Calculated results with some random noise added

crystal & case & functional & remark & result \\
\hline
polar orthorhombic HfO2 & substitutional fluorine on the oxygen sublattice next to nitrogen on the oxygen site & approximate HSE06 & F_O–N_O(+5) may not be converged & transition level above valence band (+5/+4) 0.78 eV \\
wurtzite GaN & Ge_Ga substitution paired with O in place of one N atom & approximate HSE06 & - & +2/0 thermodynamic level (from VBM) 2.81 eV \\